Estimated by a model fitted to DFT

When the L12 Ni3Si(111)/cubic ScF3(100) interface is calculated with ML-r2SCAN+rVV10 (remark: this method failed a lab check: work of separation), the work of separation is 0.43 J/m^2.
We ran ML-r2SCAN+rVV10 on the rhombohedral InF3(0001)/rhombohedral CdCl2(0001) interface and found that its work of separation is 0.15 J/m^2.
When the monoclinic Pt3Si(10-1)/hexagonal CrSi2(10-10) interface is calculated with ML-r2SCAN+rVV10 (remark: this method failed a lab check: work of separation), the work of separation is 3.91 J/m^2.
When the ZrSiO4(101)/Ce(111) interface is calculated with ML-r2SCAN+rVV10 (remark: this method failed a lab check: a work of adhesion's change between two substrates), the work of separation is 2.06 J/m^2.
We ran ML-r2SCAN+rVV10 on the tetragonal ZnSnP2(110)/rhombohedral SrCN2(01-12) interface and found that its work of separation is 0.96 J/m^2.
We ran ML-r2SCAN+rVV10 on Fm-3m La(110) on P-6m2 MoC(10-10) and found that its work of separation is 3.61 J/m^2.
We ran ML-r2SCAN+rVV10 on the antiperovskite Ti3InN(110)/monoclinic HfS3(001) interface (remark: this method failed a lab check: work of separation) and found that its work of separation is 3.75 J/m^2.
When the orthorhombic ScSi(001)/tetragonal TaAs(001) interface is calculated with ML-r2SCAN+rVV10, the work of separation is 3.36 J/m^2.
We ran ML-r2SCAN+rVV10 on the InSe(0001) (P-6m2)/monoclinic YTaO4(010) interface and found that its work of separation is 0.31 J/m^2.
When the hexagonal Ru(0001)/hexagonal Pd2Si(10-10) interface is calculated with ML-r2SCAN+rVV10, the work of separation is 4.01 J/m^2.
When the MAX-phase Ti2GaN(0001)/hcp Os(0001) interface is calculated with ML-r2SCAN+rVV10, the work of separation is 5.84 J/m^2.
We ran ML-r2SCAN+rVV10 on the orthorhombic Co2Si(001)/body-centered tetragonal In(001) interface and found that its work of separation is 2.19 J/m^2.
We ran ML-r2SCAN+rVV10 on the TaN(10-10) (P-6m2)/FeB-type ZrGe(001) interface and found that its work of separation is 1.58 J/m^2.
We ran ML-r2SCAN+rVV10 on the orthorhombic TiGe2(010)/TaN(10-10) (P-62m) interface and found that its work of separation is 3.08 J/m^2.
When the orthorhombic VB(001)/L10 MnPt(101) interface is calculated with ML-r2SCAN+rVV10, the work of separation is 4.2 J/m^2.
We ran ML-r2SCAN+rVV10 on the hexagonal WS2(0001)/antifluorite Na2O(110) interface and found that its work of separation is 0.37 J/m^2.
We ran ML-r2SCAN+rVV10 on the hexagonal NbSi2(10-10)/hexagonal Zr5Si3(10-10) interface and found that its work of separation is 3.89 J/m^2.
We ran ML-r2SCAN+rVV10 on the tetragonal FePd(101)/hexagonal YGa2(11-20) interface and found that its work of separation is 2.99 J/m^2.
When the L10 MnPt(001)/β-BaCu4S3(010) interface is calculated with ML-r2SCAN+rVV10 (remark: this method failed a lab check: work of separation), the work of separation is 1.47 J/m^2.
When the LaInO3(010)/In(101) interface is calculated with ML-r2SCAN+rVV10 (remark: this method failed a lab check: a work of adhesion's change between two substrates), the work of separation is 1.96 J/m^2.
When the SrO(001)/Cu(001) interface is calculated with ML-r2SCAN+rVV10 (remark: this method failed a lab check: a work of adhesion's change between two substrates), the work of separation is 0.98 J/m^2.
We ran ML-r2SCAN+rVV10 on Ni(111) on Ti-ended Ti2SC(0001) (211 MAX structure) (remark: this method has passed no lab check, and failed one on pairs that react) and found that its work of separation is 5.15 J/m^2.
When Fm-3m Ag(100) on Im-3m Na(100) is calculated with ML-r2SCAN+rVV10, the work of separation is 1.09 J/m^2.
When P4/mmm Ba2Nb5O9(001) on P-4m2 InGaP2(100) [zincblende (110)] is calculated with ML-r2SCAN+rVV10 (remark: this method failed a lab check: work of separation), the work of separation is 0.94 J/m^2.